Learned estimates of DFT results (not first-principles results)

Within ML-r²SCAN with HSE06 band edges, the Li_Mg defect in tetragonal CuMg₂GaS₄ [#121] (remark: further charges may be stable) is found to have a (−/0) thermodynamic transition level above the valence band edge of 0.75 eV.
Zn on InAlAs2(110) was studied in ML-DFT (r2SCAN), where its energy per unit interface area equals 0.60 J m⁻².
orthorhombic Mg₃CdS₄ [#31] was studied in ML-DFT (r2SCAN), where its modulus of elasticity in shear equals 19.9 GPa.
Within ML-HSE06+SOC, the AlₓGa₁₋ₓAs (x = 0.3125)–InₓAl₁₋ₓP (x = 0.75) heterointerface on GaAs(110) (remark: this method failed a lab check) is found to have a valence band offset Ev(Al₀.₃₁₂₅Ga₀.₆₈₇₅As) − Ev(In₀.₇₅Al₀.₂₅P) of 0.30 eV.